# Output of a DFT surrogate for known or invented materials (not simulated directly)

We ran ML-DFT (r2SCAN) on a (21-1)-oriented SrBiTaS₅ surface in P2₁/c and found that its ionization potential (IP) is 6.01 eV.

We ran ML-DFT (r2SCAN) on a (110)-oriented BiAlO₃ surface in Pna2₁ and found that its ionization potential (IP) is 5.93 eV.

When a (0001)-oriented MgCl₂ surface in P6₃/mmc is calculated with ML-r2SCAN+D4, the ionization potential (IP) is 8.24 eV.

When a (010)-oriented Mg₂AlNaSb₄ surface in Pc is calculated with ML-DFT (r2SCAN), the ionization potential (IP) is 4.36 eV.

We ran ML-DFT (r2SCAN) on a (100)-oriented Ba₂Sn₃O₈ surface in C2/m and found that its ionization potential (IP) is 3.07 eV.

When the (001) surface of AgIn2AsTe2 in I-4m2 is calculated with ML-DFT (r2SCAN), the ionization potential (IP) is 5.20 eV.

We ran ML-r2SCAN+rVV10 on a (11-20)-oriented Ra₃CoMo₂O₁₁ surface in P-62c and found that its ionization potential (IP) is 5.16 eV.

When a (010)-oriented Ba₂FeAlS₅ surface in Cmc2₁ is calculated with ML-r2SCAN+rVV10, the ionization potential (IP) is 5.41 eV.

When a (100)-oriented NiPtO₂(OH)₂ surface in C2/m is calculated with ML-DFT (r2SCAN), the ionization potential (IP) is 4.14 eV.

We ran ML-DFT (r2SCAN) on a (211)-oriented Sb₁₂GeO₂₀ surface in I-4 and found that its ionization potential (IP) is 5.61 eV.

We ran ML-r2SCAN+U on a (111)-oriented Na₄MoO₅ surface in C2/c and found that its ionization potential (IP) is 4.36 eV.

When a (010)-oriented Hf₃GeO₈ surface in P1 is calculated with ML-DFT (r2SCAN), the ionization potential (IP) is 7.54 eV.